Surrogate-model predictions

We ran estimated r2SCAN+rVV10 on R-3c LaAlO3(10-14) on F-43m HoNiSb(110) and found that its work per unit area to separate the interface into two free surfaces is 1.37 J m-2.
When TiAl3(101) grown on Hf3Si2(110) is calculated with estimated r2SCAN+rVV10, the work per unit area to separate the interface into two free surfaces is 3.95 J m-2.
We ran estimated r2SCAN+rVV10 on FeSi(110) grown on BaAu2P4(001) and found that its work per unit area to separate the interface into two free surfaces is 2.36 J m-2.
We ran estimated r2SCAN+rVV10 on TiAl(101) grown on TiSi(001) and found that its work per unit area to separate the interface into two free surfaces is 3.06 J m-2.
When CaGa4O7(20-1) grown on K2S(111) is calculated with estimated r2SCAN+rVV10, the work per unit area to separate the interface into two free surfaces is 1.39 J m-2.
We ran estimated r2SCAN+rVV10 on P-3m1 Sb2Te(0001) on P-3m1 La2O3(01-11) (remark: this method failed a lab check: work of separation) and found that its work per unit area to separate the interface into two free surfaces is 0.37 J m-2.
When CaTi2O4(001) grown on Zr2Si(001) is calculated with estimated r2SCAN+rVV10, the work per unit area to separate the interface into two free surfaces is 2.55 J m-2.
When HfGe2(001) grown on Ti2O3(01-12) is calculated with estimated r2SCAN+rVV10, the work per unit area to separate the interface into two free surfaces is 1.67 J m-2.
We ran estimated r2SCAN+rVV10 on ThN(100) grown on TmMg(100) and found that its work per unit area to separate the interface into two free surfaces is 2.72 J m-2.
We ran estimated r2SCAN+rVV10 on Pm-3m FeCo(110) on P63/mmc SrAgP(10-10) (remark: this method failed a lab check: work of separation) and found that its work per unit area to separate the interface into two free surfaces is 1.7 J m-2.
We ran estimated r2SCAN+rVV10 on TiSe(10-10) grown on CaGeN2(001) (remark: this method failed a lab check: work of separation) and found that its work per unit area to separate the interface into two free surfaces is 1.59 J m-2.
We ran estimated r2SCAN+rVV10 on ZrB2(11-20) grown on hexagonal Co(10-11) and found that its work per unit area to separate the interface into two free surfaces is 4.05 J m-2.
When HfTe2(0001) grown on BaSiO3(001) is calculated with estimated r2SCAN+rVV10 (remark: this method failed a lab check: work of separation), the work per unit area to separate the interface into two free surfaces is 0.31 J m-2.
When P(010) grown on NaMgF3(010) is calculated with estimated r2SCAN+rVV10, the work per unit area to separate the interface into two free surfaces is 0.31 J m-2.
We ran estimated r2SCAN+rVV10 on MgAl2O4(110) grown on NbFeSb(110) and found that its work per unit area to separate the interface into two free surfaces is 2.04 J m-2.
We ran estimated r2SCAN+rVV10 on Cu2GeSe3(010) grown on trigonal Si3N4(10-10) and found that its work per unit area to separate the interface into two free surfaces is 1.24 J m-2.
When AlAs(111)B grown on Ge(111) is calculated with estimated r2SCAN+rVV10, the work per unit area to separate the interface into two free surfaces is 1.62 J m-2.
We ran estimated r2SCAN+rVV10 on Ag(110) grown on trigonal SiO2(10-11) (remark: this method failed a lab check: work of separation) and found that its work per unit area to separate the interface into two free surfaces is 1.41 J m-2.
We ran estimated r2SCAN+rVV10 on V3Si(111) grown on CaPdF6(01-12) (remark: this method failed a lab check: work of separation) and found that its work per unit area to separate the interface into two free surfaces is 5.36 J m-2.
We ran estimated r2SCAN+rVV10 on WSi2(001) grown on ScNi2(100) and found that its work per unit area to separate the interface into two free surfaces is 4.05 J m-2.
We ran estimated r2SCAN+rVV10 on Pca21 HfO2(210) on R-3 CaSnF6(01-12) and found that its work per unit area to separate the interface into two free surfaces is 0.96 J m-2.
When KYS2(10-14) grown on LaScO3(111) is calculated with estimated r2SCAN+rVV10, the work per unit area to separate the interface into two free surfaces is 1.08 J m-2.
We ran estimated r2SCAN+rVV10 on TbHg(100) grown on TiSi2(111) [Fddd] and found that its work per unit area to separate the interface into two free surfaces is 2.8 J m-2.
When cubic TaN(100) grown on HfO2(001) [Pbca] is calculated with estimated r2SCAN+rVV10 (remark: this method failed a lab check: work of separation), the work per unit area to separate the interface into two free surfaces is 2.23 J m-2.
We ran estimated r2SCAN+rVV10 on LaNi2(111) grown on TiAl3(001) and found that its work per unit area to separate the interface into two free surfaces is 2.59 J m-2.
When β-Co(100) grown on ZnO(11-20) is calculated with estimated r2SCAN+rVV10 (remark: this method failed a lab check: work of separation), the work per unit area to separate the interface into two free surfaces is 1.6 J m-2.
We ran estimated r2SCAN+rVV10 on Ir(100) grown on InSb(110) (remark: this method failed a lab check: work of separation) and found that its work per unit area to separate the interface into two free surfaces is 3.1 J m-2.
We ran estimated r2SCAN+rVV10 on cubic TaN(100) grown on LiPd(10-10) and found that its work per unit area to separate the interface into two free surfaces is 2.21 J m-2.
We ran estimated r2SCAN+rVV10 on Co2AlSi2(0001) grown on Bi2O2Se(101) (remark: this method failed a lab check: work of separation) and found that its work per unit area to separate the interface into two free surfaces is 1.08 J m-2.
We ran estimated r2SCAN+rVV10 on TaNi2(001) grown on rhombohedral MoS2(0001) (remark: this method failed a lab check: work of separation) and found that its work per unit area to separate the interface into two free surfaces is 1.6 J m-2.
When Fm-3m SrSe(100) on P4/mmm K2PdCl4(001) is calculated with estimated r2SCAN+rVV10, the work per unit area to separate the interface into two free surfaces is 0.25 J m-2.
We ran estimated r2SCAN+rVV10 on Im-3m Na(110) on Pa-3 PdAs2(110) and found that its work per unit area to separate the interface into two free surfaces is 1.43 J m-2.